| compound | space group | case | method | remark | result |
|---|---|---|---|---|---|
| Ge2P3SbZn2 | C2 | - | ML-r²SCAN+rVV10 and r²SCAN | - | electron polaron binding energy Ep 3 meV |
| C10H16F2N2O4 | P21/c | - | ML-r²SCAN+rVV10 shifted to the HSE06 gap | - | limiting efficiency of a 0.5-micrometre-thick solar cell based on the direct absorption spectrum 0 % |
| As2Be5MoNP6 | Pnma | - | ML-r2SCAN meta-GGA | - | αs (opaque sample) 61 % |
| IrNbTa3 | C2/m | (10-1) facet | ML-r2SCAN meta-GGA | - | scalar surface stress ½ Tr f (positive if tensile) 3.6 N/m |
| AuCa2Pt3Ru4 | P-4m2 | - | ML-r2SCAN meta-GGA | probably metallic, and in good metals electrons carry most of the heat | κph,min 0.70 W/(m·K) |
| NiRh3Th4 | P4/m | - | ML-r2SCAN meta-GGA | - | quasi-static Q_LSPR (−ε1/ε2) at 633 nm 0.1 |
| Ca2CoVO6 | P21/m | - | ML-r2SCAN meta-GGA | - | spin-wave bandwidth 83 meV |
| Be2GaLiSe4 | Pmn21 | - | ML-r²SCAN and r²SCAN+rVV10 | - | below-bandgap Fresnel reflectance 0.16 |